This document contains no calculations or measurements, only machine-learned estimates of what each named method would give. Some random noise has been added.

The ML-predicted HSE06 prediction for the Eb (energy cost of separating the pair) for neutral pair from neutral constituents of Bi on Si's site next to interstitial S in 3C-SiC (F-43m) is about 1.3 eV.
The work of adhesion (energy per area to part the interface into relaxed surfaces, leaving the impurity where the energy is lower) that ML-predicted r2SCAN assigns to the Cu(111)/B-terminated ReB2(0001) (rhenium diboride type) interface after the addition of B at a coverage of 0.44 ML (remark: not checked against measurements) is about 1.97 J/m2.
If ML-predicted r2SCAN is used for the Bi_Si substitutional defect at the interface of Y5Ge3 (Mn5Si3 type) on Si(111) (remark: an idealized interface), the resulting dopant segregation energy is -2.1 eV.
The relaxed separation energy per unit area that ML-predicted r2SCAN+rVV10 assigns to the RuAl(110)/YF3(111) (β-YF3 type) stack with an amount of H equivalent to 1/4 ML between the layers (remark: this method failed a lab check: a work of adhesion's change between two substrates) is 0.8 J/m2.
For the relaxed work of separation for Sb(0001) deposited over 5.4 atoms/nm² of S on LaGaO3(120) (orthorhombic perovskite type) (remark: not checked against measurements), the ML-predicted r2SCAN value is about 0.4 J/m2.
